Estimated by a model fitted to DFT

Formula  Space group  Case  Functional  Remark  Result
BN  F-43m  Mg on B's site next to interstitial Cl  ML-estimated DFT-HSE06  -  binding energy (positive if they attract) (Fermi level at the valence band's top) 1.23 eV
4H-silicon carbide  -  complex formed by substitutional F on the C site and an interstitial Cl atom  estimated DFT-HSE06  -  binding energy (positive if they attract) (F_C(+1) + Cl_i(-1) → F_C–Cl_i(0)) 2.86 eV
ordered Hf0.5Zr0.5O2  Pc, monoclinic  complex formed by substitutional Ge on the Zr site and substitutional In on the Hf site, ordered mixed crystal  estimated DFT-HSE06  -  binding energy (positive if they attract) (Ge_Zr(0) + In_Hf(-1) → Ge_Zr–In_Hf(-1)) 0.2 eV
α-quartz germania  P3_121, trigonal  complex formed by substitutional S on the O site and an interstitial Li atom  ML-estimated DFT-HSE06  -  binding energy (positive if they attract) (between neutral defects) 0.26 eV
bixbyite indium(III) oxide  -  complex formed by substitutional Lu on the In site and an O self-interstitial  surrogate DFT-HSE06  -  binding energy (positive if they attract) (Lu_In(0) + O_i(+1) → Lu_In–O_i(+1)) 0.42 eV
monoclinic zirconium dioxide  -  complex formed by substitutional Re on the Zr site and substitutional Ta on the Zr site  estimated DFT-HSE06  shallow levels aren't counted  transition level above valence band (+3/+2) 2.61 eV
zinc-blende InP  F-43m  Ga on P's site next to Ni on In's site  surrogate DFT-HSE06  -  binding energy (positive if they attract) (Ga_P(+2) + Ni_In(+1) → Ga_P–Ni_In(+3)) 1.59 eV
baddeleyite-type hafnia  -  complex formed by substitutional Al on the Hf site and an O self-interstitial  ML-estimated DFT-HSE06  shallow levels aren't counted  transition level above valence band (+2/+1) 0.38 eV